Surrogate-model predictions

anatase TiO2, Ge on the Ti sublattice with a single Mn atom replacing Ti as its nearest neighbour / ML-HSE06 (remark: shallow levels aren't counted) / +1/0 level relative to the VBM 1.34 eV